Properties predicted by machine learning for real and hypothetical materials.

Compound & Symmetry & Functional & Refractive index at 589 nm \\
\hline
Cs3Fe2Se4 & Pnma & ML-r2SCAN+rVV10 shifted to the HSE06 gap & 2.40 \\
TaO$_{3}$Br & No. 19 & ML-r2SCAN+rVV10 shifted to the HSE06 gap & 2.23 \\
Sr5Ta4O15 & P-3m1 & ML-r2SCAN shifted to the HSE06 gap & 2.08 \\
(NH4)2In2La2P4O16(OH)2 & P-1 & ML-r2SCAN shifted to the HSE06 gap & 1.68 \\
NiSc$_{2}$SiO$_{6}$ & No. 146 & ML-r2SCAN+U shifted to the HSE06 gap & 1.99 \\
CaLa$_{2}$HfN$_{4}$ & No. 63 & ML-r2SCAN shifted to the HSE06 gap & 2.80 \\
Ba$_{3}$CaSiAs$_{4}$ & No. 218 & ML-r2SCAN+rVV10 shifted to the HSE06 gap & 3.61 \\
SrPbF6 & P21/m & ML-r2SCAN shifted to the HSE06 gap & 1.61 \\
Cs2UI2Cl4 & C2/m & ML-r2SCAN+rVV10 shifted to the HSE06 gap & 1.80 \\
NaAg$_{2}$Br$_{3}$ & No. 139 & ML-r2SCAN+rVV10 shifted to the HSE06 gap & 2.09 \\
Tl2AgZrF8 & Cmmm & ML-r2SCAN shifted to the HSE06 gap & 1.69 \\
Ca$_{3}$Nb$_{4}$Si$_{5}$C$_{2}$S$_{12}$F$_{14}$ & No. 8 & ML-r2SCAN shifted to the HSE06 gap & 2.22 \\
La5MnBiTeSe7 & Pc & ML-r2SCAN+rVV10 shifted to the HSE06 gap & 3.50 \\
Mg$_{3}$Sc$_{2}$Zn$_{2}$S$_{4}$O$_{4}$ & No. 5 & ML-r2SCAN shifted to the HSE06 gap & 2.21 \\
Sr$_{3}$CaGa$_{2}$H$_{14}$ & No. 43 & ML-r2SCAN shifted to the HSE06 gap & 1.95 \\
K2NpCl6 & P63mc & ML-r2SCAN+rVV10 shifted to the HSE06 gap & 1.71 \\